Estimates, from a fitted model

For each compound: ML-estimated band gap [eV]; ML-estimated volume per atom [Å³/atom]; ML-estimated Vickers hardness H_V [GPa]; ML-estimated formation enthalpy [eV/atom]; ML-estimated T_m [K]
K10Zn4Si4S17 = 3.86 25 1.5 -1.30 1100
Al0.04TePb0.96 = 0.37 33 0.38 -0.36 1200
La0.25Pr0.75BiSSeO = 0.53 23 2.0 -1.81 1400
Ba2FeBrO3 = 2.33 19.3 2.8 -2.57 1600
CrSI = 1.23 25 2.2 -0.75 1100
Zn0.6Ba0.4PS3 = 3.61 23 2.5 -0.94 1100
Rb2Hg3(SiO4)2 (Aea2, #41) = 3.28 16.3 3.6 -1.84 1100
Ba3Si2TiO9 = 4.17 15.0 6.8 -3.38 1800
Ga4GeO7 = 4.49 12.5 9 -2.10 1700
Sr2C2N2O = 3.99 17.0 3.3 -1.28 1200
Zr2Os4Cl2O11 = 1.31 13.9 7.3 -1.79 1600
CsTmMnSe3 = 2.02 30 1.6 -1.61 1500
Co2Ru0.75Mo0.25O4 = 1.16 10.5 8 -1.36 1500
Li4Fe2O5 = 2.20 9.2 4.6 -2.00 1400
Be6Rh2Se3S6 = 1.80 15.6 5.1 -0.85 1600
CsLaZnS3 = 3.54 29 2.0 -1.79 1400